ML estimates for possibly hypothetical materials (not first-principles results).

Al5NbN4 [Cmm2]
functional: ML-DFT (r2SCAN)
ħω_p: 2.74 eV

LaMg4Ir2 [Cmmm]
functional: ML-DFT (r2SCAN)
ħω_p: 4.50 eV

Ca2InSn [Amm2]
functional: ML-DFT (r2SCAN)
ħω_p: 2.68 eV

MoRh2In8 [Immm]
functional: ML-DFT (r2SCAN)
ħω_p: 2.99 eV

Ba2Ag4B3Sc [P-4m2]
functional: ML-DFT (r2SCAN)
ħω_p: 3.02 eV

Zr3LaN [Cmcm]
functional: ML-DFT (r2SCAN)
ħω_p (r²SCAN): 2.69 eV

CeV3PSe2O8 [P3m1]
functional: ML-DFT (r2SCAN)
ħω_p: 1.16 eV

Zr5Co2Ru [I4/mcm]
functional: ML-DFT (r2SCAN)
ħω_p: 2.34 eV

MnAl3Ge [Cm]
functional: ML-DFT (r2SCAN)
ħω_p: 2.67 eV

Y2IrSn3 [P63/mmc]
functional: ML-DFT (r2SCAN)
ħω_p: 2.43 eV

LaNbRuGe2 [I-4m2]
functional: ML-DFT (r2SCAN)
ħω_p: 3.01 eV

Ca2CoNi4As3 [Cmmm]
functional: ML-DFT (r2SCAN)
ħω_p: 2.85 eV

CaScCo4B4 [P4/mmm]
functional: ML-DFT (r2SCAN)
ħω_p: 3.35 eV

Ba8In [I4/mmm]
functional: ML-DFT (r2SCAN)
ħω_p: 1.58 eV

HfSc4TiNi8Ge6 [P2]
functional: ML-DFT (r2SCAN)
ħω_p: 1.93 eV

MnFe2AlC [P4/mmm]
functional: ML-DFT (r2SCAN)
ħω_p: 2.68 eV

Mg3Rh2Zn [P4/mmm]
functional: ML-DFT (r2SCAN)
ħω_p: 5.29 eV

Ho2Hf2Co13C4 [P1]
functional: ML-DFT (r2SCAN)
ħω_p: 1.46 eV

Ni2Al [P-31m]
functional: ML-DFT (r2SCAN)
ħω_p: 4.13 eV

ZrRh4Mn2Al [P4/mmm]
functional: ML-DFT (r2SCAN)
ħω_p: 3.25 eV

Na2Al5Hg8Pd2 [P4/mmm]
functional: ML-DFT (r2SCAN)
ħω_p: 5.37 eV

LaRhAg [P63/mmc]
functional: ML-DFT (r2SCAN)
ħω_p: 3.77 eV

Sc4Ni3Si [Pmm2]
functional: ML-DFT (r2SCAN)
ħω_p: 3.20 eV

ScRh2P [P4/mmm]
functional: ML-DFT (r2SCAN)
ħω_p: 4.50 eV